SrPdS2 [I41/amd] by ML-r2SCAN+rVV10 -> lattice contribution to the thermal conductivity at 300 K (directional average, single isotope per element, r2SCAN + BTE) 4.0 W m⁻¹ K⁻¹
orthorhombic Al-Ga-Sn compound Al12Ga3Sn [Pmmm, no. 47] by ML-r2SCAN -> estimated electronic band gap 0.00 eV
cubic CdS (111)A/Zn2SnO4 (101) [spinel (111)] junction by ML-r2SCAN+rVV10 with HSE06 band edges -> valence band offset ΔEv (positive if lower in Zn2SnO4) 0.80 eV
orthorhombic mercury rhodium iodide (HgRhI4) [Cmmm, no. 65], (010) slab by ML-r2SCAN -> r2SCAN-calculated fluorine adsorption energy ΔE_F 0.93 eV
tetragonal MgSiIr2Pd9Rh6 [I4/mmm, no. 139] by ML-HSE06 -> estimated electronic band gap 0.00 eV
orthorhombic La-Ni-Cu compound La4Ni3Cu [Pmm2, no. 25] by ML-HSE06 -> estimated electronic band gap 0.00 eV
TiTe in contact with Si (111), with Cl segregated at the interface by ML-r2SCAN with HSE06 band edges (remark: this method failed a lab check) -> Schottky barrier height for electrons 0.36 eV
Al(Pd) alloy at 400 K by ML-r2SCAN -> free energy of solute segregation to grain boundaries -0.40 eV
trigonal BeYPS [P3m1, no. 156], (01-13) slab by ML-r2SCAN+rVV10 -> γ_surf 0.84 J/m2
orthorhombic Ca12Ge3O20H4 [P212121, no. 19] by ML-r2SCAN -> estimated electronic band gap 4.53 eV
rhombohedral Mg3P2O8 [R-3m, no. 166], O self-interstitial (O_{i}) by ML-HSE06 (remark: further charges may be stable) -> (+1/0) charge transition level above the VBM 1.21 eV
TaN (10-10) [P-6m2] grown on CsHgF3 (100) by ML-r2SCAN+rVV10 (remark: this method failed a lab check) -> W_sep 1.42 J/m2
monoclinic potassium zinc nickel oxide (K2ZnNiO4) [P2/c, no. 13] by ML-r2SCAN -> direction-averaged coefficient of linear thermal expansion (CLTE) at 300 K 14.1 ×10⁻⁶ K⁻¹
SiO2 covered by Ca3Cr by ML-r2SCAN (remark: a learned potential made the glass; this method failed a lab check) -> gate electrode EWF 3.04 eV
Ni11V6O26 [P-1], (11-1) surface by ML-r2SCAN -> γ_surf 1.03 J/m2
P-3m1 Ge2Sb2Te5(0001) on Fd-3m Ge(111) by ML-r2SCAN+rVV10 with HSE06 band edges -> valence band offset ΔEv (positive if lower in Ge) -0.12 eV
orthorhombic MgCaBaSbP [Cmc21, no. 36] by ML-GW (G0W0@r2SCAN) -> estimated electronic band gap 1.65 eV
non-crystalline Si-Se-Ge (34 at.% Se and 20 at.% Ge, balance Si) by ML-r2SCAN (remark: a learned potential made the glass) -> ε(0) 12.5
ScMn3Ga4O12 [Im-3] by ML-HSE06 -> electronic part of the relative permittivity (εel) 4.72
Fm-3m Ir(111) on P-31m CaSb2O6(10-12), fit 2 by ML-r2SCAN+rVV10 with HSE06 band edges (remark: this method failed a lab check) -> Schottky barrier height for electrons 1.30 eV
amorphous C66Si17N17 at 2.196 g/cm³ by ML-r2SCAN+rVV10 (remark: a learned potential made the glass) -> formation energy per atom 0.20 eV/atom
monoclinic barium thorium nitride (BaThN4) [C2, no. 5], Ba_{i} diffusion, path: the easiest by ML-r2SCAN on a learned potential's paths -> barrier height for migration 0.74 eV
BaGeO3 (001) grown on Ta2O5 (100) by ML-r2SCAN+rVV10 (remark: this method failed a lab check) -> W_sep 1.17 J/m2
orthorhombic W-Zn compound WZn2 [Immm, no. 71], (110) slab by ML-BEEF-vdW, on RPBE's structures -> adsorption energy ΔE_H calculated with the BEEF-vdW functional -0.52 eV
hexagonal niobium iridium zinc carbide (Nb4IrZnC2) [P-6m2, no. 187] by ML-r2SCAN -> plasma frequency ωp 3.71 eV
cubic cobalt palladium silicide (Co3PdSi8) [Pm-3m, no. 221] by ML-r2SCAN -> modulus of elasticity in shear 62 GPa
monolayer BiOI on ZrC(100) by ML-r2SCAN+rVV10 -> unrelaxed work of adhesion 0.38 J/m2
CaMg3Zn4Pd3W [Pmma] by ML-r2SCAN -> plasma frequency ωp 3.82 eV
cubic YKCsFrF6 [Fm-3m, no. 225] by ML-r2SCAN -> hole effective mass 7.9 m_e
trigonal Y-Cu-Al compound Y2Cu7Al12 [P-3, no. 147] by ML-r2SCAN -> plasma frequency ωp 4.28 eV
La2Mn3FeSi4 [P-4m2] by ML-r2SCAN -> plasma frequency ωp 1.46 eV
monoclinic sodium magnesium hafnium selenide (Na2MgHfSe4) [P2/m, no. 10] by ML-G0W0 with spin-orbit coupling -> estimated electronic band gap 2.04 eV